# Predictions of a model fitted to DFT for materials that may not exist

compound	space group	system	method	result
In2NbCl6	Fm-3m	-	ML-r2SCAN+rVV10	hole effective mass m<sub>p</sub>* 3.5 m₀
Zr	P6<sub>3</sub>/mmc	dilute Al impurity	ML-DFT-r2SCAN	solution energy relative to the elemental solute -0.83 eV